Within ML-HSE, B5H3O11Sr2 (C2) is found to have a predicted band gap E_g of 7.3 eV.

Within ML-HSE, Cu5Li2O14Si4 (P-1) is found to have a predicted band gap E_g of 4.0 eV.